According to ML-DFT (r2SCAN), C16H20N6O8Zn in P-1 (remark: without LO-TO splitting) has an ω_max(Γ) of 3572 1/cm. According to ML-DFT (r2SCAN), Np and Pb on each other's sites in Np1 O5 Pb2 in P2₁/c (charge: 0) has an antisite pair formation energy (nearby sites) of 1.9 eV. According to ML-r²SCANh, Am2 O5 Ti1 in R3̄m has a formation energy of -3.4 eV atom⁻¹. According to ML-r²SCAN+U, the Al4 O9 W2(0001) surface in P3̄c1 has an ionization potential of 4.8 eV. At the ML-hybrid DFT (HSE06) level, C₁₆H₂₂CdN₄O₈ in P1̄ shows an estimated energy band gap of 4.2 eV. According to ML-GW (G0W0@r²SCAN), RuBeSi in Fdd2 has an estimated energy band gap of 0.9 eV. According to ML-DFT (r2SCAN), the (001) surface of Al2Co3SnPt6 in Cc has a work function φ of 4.7 eV. According to ML-r²SCAN+rVV10, the As1 Be1 Ga1 Te1(010) surface in Cc (from the bulk band edges) has an ionization potential of 5.1 eV. According to ML-DFT (r2SCAN), the cubic pyrochlore scandium pyrogermanate(110) surface has an ionization potential of 6.5 eV. According to ML-r²SCAN with hybrid band edges, amorphous Hf0.8Al0.2O1.9 on monolayer MoTe2 (remark: a learned potential made the glass; this method failed a lab check) has a CBO (Hf₀.₈Al₀.₂O₁.₉ relative to MoTe₂) of 1.8 eV. According to ML-DFT (r2SCAN), Y19Sb3AsS14 in P-43m (remark: without LO-TO splitting) has an ω_max(Γ) of 303 1/cm. At the ML-DFT (r2SCAN) level, the neutral Te vacancy (V_Te) in Ga6 Mo1 N16 Sr18 Te3 in P4̄3m (tellurium-rich environment) shows a formation energy of 3.9 eV. At the ML-r²SCAN+rVV10 level, non-crystalline P₁₂Sb₁₄Se₇₄ (remark: a learned potential made the glass) shows an E_form of 0.0 eV atom⁻¹. At the ML model of the study of adsorption in HSE06 (starting from r²SCAN's structures) level, the (101̄4) surface of La₂O₃ (lanthana) in R3̄c shows an energy of hydrogen adsorption with the Heyd–Scuseria–Ernzerhof (HSE06) functional of 0.7 eV. At the ML-r²SCAN+U level, F6 Tl2 V1 in Immm shows a me* of 16 m₀. According to ML-DFT (r2SCAN), CaNi5Mg7 in Imm2 has a B0 of 74 GPa. According to ML-DFT (r2SCAN), the Mo1 Nb1 W1(001) surface in I4mm has a work function φ of 3.6 eV. At the ML-r²SCAN+rVV10 with HSE06 band edges level, interstitial F in Y3F3Bi4 in I-43d (in the growth that favours it most) (remark: further charges may be stable) shows a midgap formation energy of 0.8 eV. At the ML-r²SCAN+rVV10 level, chalcopyrite Ga₀.₅In₀.₅Sb shows a direction-averaged coefficient of linear thermal expansion (CLTE) at 300 K of 6 ppm/°C. At the ML-HSE06, on the structure from r²SCAN+U level, Li1 O7 V3 in C2 shows a high-frequency dielectric constant of 4.4. At the ML-r²SCAN+rVV10 with HSE06 band edges level, WSSe monolayer (Se side down) in contact with Al(111) (remark: this method failed a lab check) shows an n-type Schottky barrier of 0.9 eV. According to ML-r²SCAN+rVV10, Br1 Cl1 Ge4 P2 in P2₁ has an effective mass of holes of 0.6 m₀. At the ML-r²SCAN+U level, Mg1 Ni4 O5 in P6₃/mmc shows a shear modulus of 106 GPa. At the ML-DFT (r2SCAN) level, the Ir1 Mg3 N1 Si1 V1(001) surface in Cmcm shows a specific surface energy of 1.4 J/m². According to ML-DFT (r2SCAN), Hf2AlGe4 in P-4m2 has an estimated energy band gap of 0.0 eV. According to ML-DFT (r2SCAN), a crystalline Nb₃Ta/a-HfO₂ gate stack (remark: a learned potential made the glass; this method failed a lab check) has a WF_eff of 3.8 eV. According to an ML model of a learned potential, non-crystalline Si₀.₇₅Ti₀.₂₅OxNy (N/(N+O) = 0.2) has a density ρ of 2.7 g cm⁻³. At the ML-DFT (r2SCAN) level, Ge1 La2 Mg2 O7 in P4̄2₁m shows a static dielectric constant of 12. At the ML-hybrid DFT (HSE06) level, Al11 As4 Rb3 Se12 in Pnnm shows an estimated energy band gap of 2.6 eV. According to ML-DFT (r2SCAN), Cr3Ga on GaP(001) has an interface energy per unit area of 1.4 J/m². At the ML-DFT (r2SCAN) level, Cr1 Ru1 Ta2 in Fm3̄m shows an estimated energy band gap of 0.0 eV. At the ML model of the study of adsorption in HSE06+D4 (starting from r²SCAN+rVV10's structures) level, the (10-11) surface of Co3Ni3Te8Se8 in R-3 shows a HSE06-D4 Ead of H of -0.1 eV.